# Machine-learning estimates for real and hypothetical materials (not calculations)

ML-RPBE predicts that the (11-20) facet of Al2NiLu6 in P-62m has an adsorption energy of H by RPBE of -0.97 eV.
an ML model of the study of adsorption in HSE06+D4 (starting from r2SCAN's structures) gives the (001) facet of TiTm2O5 in C2/c an adsorption energy of OH by HSE06+D4 of 1.26 eV.
ML-RPBE gives the (110) surface of NiIr7 in Fm-3m an adsorption energy of OH by RPBE of 0.14 eV.
ML-r²SCAN gives the (110) facet of PdCoZn5Al4 in Im-3m an adsorption energy of N by r2SCAN of -0.69 eV.
ML-RPBE gives the (100) facet of PbZrO3 (PZO) in Amm2 an adsorption energy of H by RPBE of 0.14 eV.
an ML model of the study of adsorption in HSE06 (starting from r2SCAN's structures) gives the (110) surface of Nb7Se6 in P-1 an adsorption energy of C by HSE06 of 2.99 eV.
ML-RPBE predicts that the (111) facet of CoCeN2 in Amm2 has an adsorption energy of C by RPBE of 2.58 eV.
ML-r²SCAN predicts that the (104) facet of Pt4SnTl3Hf6 in P4mm has an adsorption energy of CH3 by r2SCAN of -0.16 eV.